Properties predicted by machine learning for possibly hypothetical materials

crystal  symmetry  system  functional  remark  result
MnFe₂Ti₃(PO₄)₆  No. 1  -  ML-r2SCAN+U and HSE06  -  ε_inf 3.3
potassium scandium zirconium oxide KScZrO₄  No. 113  (102)-oriented surface, from the bulk band edges  ML-r2SCAN  -  ionization potential 5.4 eV
scandium zirconium arsenide ScZrAs₂  No. 123  (103)-oriented surface  ML-r2SCAN  -  adsorption energy E_ads of H at the r2SCAN level 0.4 eV
thallium strontium tin telluride Tl₂SrSnTe₄  No. 121  neutral Te vacancy, Te-rich limit  ML-r2SCAN+rVV10  -  formation energy E_f 1.3 eV
amorphous Mo75Fe25 oxide  -  -  ML-r2SCAN+rVV10  a learned potential made the glass  formation energy E_f -2.2 eV/atom
magnesium niobium oxide MgNb₃O₈  No. 14  (100)-oriented surface  an ML model of the study of adsorption in HSE06+D4 (starting from r2SCAN+rVV10's structures)  -  O adsorption energy (HSE06+D4) -0.4 eV
Lu₅Si₃/Si(111), with interfacial C  -  -  ML-r2SCAN with HSE06 band edges  this method failed a lab check  Ec − EF at the interface 0.3 eV
strontium calcium thallium oxide Sr₃Ca₁₆TlO₂₀  No. 8  -  ML-r2SCAN+rVV10  -  estimated band gap 0.7 eV
Pd(001)–Nb₂C(01−11) (anti-CdI2 type) interface  -  -  ML-r2SCAN+rVV10  this method failed a lab check  ideal work of separation (W_sep) 4.4 J m-2
amorphous Lu92La8 oxynitride with 28% N  -  -  ML-r2SCAN+rVV10  a learned potential made the glass  density ρ 9.2 g/cm^3
Er  R-3m  -  ML-r2SCAN  -  Drude plasma energy ħΩ_p 3.0 eV
Al₉Ga₆Si₈Mo₁₀C₁₂  No. 194  neutral C vacancy, C-rich limit  ML-r2SCAN  -  formation energy E_f 0.5 eV
tetragonal CuInSe₂(110)/cubic Ar(100) stack  -  -  ML-r2SCAN+rVV10 with HSE06 band edges  -  VBO (CuInSe₂ relative to Ar) 5.6 eV
orthorhombic Cu₂ZnSiS₄(010)/full-Heusler Co₂MnAl(110) junction, lattice match 2  -  -  ML-r2SCAN+rVV10  this method failed a lab check  separation work 1.6 J m-2
MnCo₂Ga₅ intermetallic  No. 166  (0001)-oriented surface  ML-r2SCAN  -  adsorption energy E_ads of H at the r2SCAN level -0.3 eV
silicon(IV) selenide (SiSe₂)  No. 164  Se/Si site exchange, charge: 0  ML-r2SCAN+rVV10  -  swap energy ΔE_swap for two nearby atoms 3.3 eV